Approximate values: calculated results with some random noise added.

The table lists the approximate r2SCAN+rVV10 with HSE06 band edges hole barrier from the lower sheet into the upper for GaS on phosphorene (remark: this method failed a lab check: barrier for holes) as about 1.78 eV.
The approximate DFT-HSE06 data give the binding energy (positive if they attract) (Fermi level at mid-gap) for the Li-N pair (Li_i–N_O) in wurtzite ZnO (P63mc) as 0.40 eV.
Checked the approximate r2SCAN with HSE06 band edges electron barrier for VSi2 on ZnTe(110) (remark: this method failed a lab check: a barrier's change between two contacts on one III–V crystal; this method failed a lab check: a barrier's change between two nitrides or other such compounds on Si or Ge) and got 0.9 eV.
Next is Zn in place of Al or Ga at the interface of Al0.5Ga0.5As on GaAs(001) (1.56×10¹⁴ per cm²), where approximate DFT-HSE06 puts the segregation energy (from the interior of GaAs) at about 0.1 eV.
Next is W incorporated on the Hf sublattice in baddeleyite-type HfO2 (remark: some electrons of W_Hf(-3) may be the host's own), where approximate DFT-r2SCAN puts the metastable transition level above valence band (-2/-3) at 4.64 eV.
In the case of monolayer CaI2 stacked on monolayer MoTeSe, the electron barrier from the lower sheet into the upper from approximate r2SCAN+rVV10 with HSE06 band edges is about 1.49 eV.
System: the H-S pair (H_i–S_N) in hexagonal GaN; functional: approximate DFT-r2SCAN; metastable transition level above valence band (+2/+1): about 2.14 eV.
Going by approximate HSE06+SOC, the electron barrier from the first layer into the second for the interface of InSb0.0625As0.9375 with AlSb grown on GaSb(110) should be 1.08 eV.
For monolayer In2Se3-tet stacked on monolayer SnSb2Te4, the electron barrier from the lower sheet into the upper at the approximate r2SCAN+rVV10 with HSE06 band edges level of theory is 0.15 eV.
Modelling ZrSSe on ZrSe2 with approximate r2SCAN+rVV10 with HSE06 band edges, one finds that the electron barrier from the lower sheet into the upper is 0.18 eV.
The transition level above valence band (-2/-4) obtained with approximate PBE0 for the N-Ga pair (N_O–Ga_Hf) in monoclinic ordered Hf0.5Zr0.5O2 (Pc, an ordered alloy) (remark: Ga_Hf–N_O(-4) can rearrange into a lower defect; some electrons of Ga_Hf–N_O(-4) may be the host's own; the host may rearrange around Ga_Hf–N_O(-4)) is about 5.99 eV.
For the Si-C pair (Si_Ga–C_As) in zinc-blende GaAs, the lowest energy found relative to the nearest pair (charge 0, 4.7 Å apart) expected from approximate DFT-r2SCAN is about -0.01 eV.
Checked the approximate DFT-r2SCAN lowest energy found relative to the nearest pair (charge -1, 3.87 Å apart) for the N-Al pair (N_O–Al_Sc) in cubic Sc2O3 (Ia-3) and got about 0.2 eV.
The approximate DFT-HSE06 prediction for the binding energy (positive if they attract) (between neutral defects) of the Mo-Cl pair (Mo_W–Cl_Se) in 2H-WSe2 is about 0.66 eV.
Density functional theory with approximate r2SCAN with HSE06 band edges puts the hole barrier for NiSi on Si(001), with segregated H (remark: this method failed its lab check) at 0.68 eV.
Applied to F on O's site next to S on O's site in alpha-quartz SiO2 (P3221) (remark: F_O–S_O(+1) has rearranged away from the named sites; the host may rearrange around F_O–S_O(+2)), approximate DFT-HSE06 gives the transition level above valence band (+2/+1) as 0.08 eV.
Turning to the vacancy-N pair (V_Ga–N_O) in monoclinic Ga1 In1 O4 Zn1 (P2/m, an ordered alloy) (remark: the host may rearrange around N_O–v_Ga(+1); the host may rearrange around v_Ga(0); v_Ga can rearrange into a lower defect), the approximate DFT-HSE06 binding energy (positive if they attract) (N_O(+1) + v_Ga(0) → N_O–v_Ga(+1)) amounts to 5.18 eV.
